Estimates, from a fitted model

# ML-estimated volume per atom [Å³/atom]
Li2MnH4(SeO5)2: 10.45
Li3BF6: 10.28
FeGa2: 13.72
H6Ag3BrSeC8: 13.57
BaP4Zn2: 21.5
SnMo2H2S8Cl14 (space group P2_1/c): 24.9
Cd4LaB3O10: 12.29
LuMn5Li: 15.44
PrFeS3: 19.94
Nd2Ir2Cd: 22.3
AuCs3In4: 38.9
Mn4O5: 11.04
Zn2B2O5: 10.38
Sr0.08Eu0.92Mg5: 27.5
Hf3Ru5 (space group Pbam): 16.06
Rb3Ta5Se14: 27.8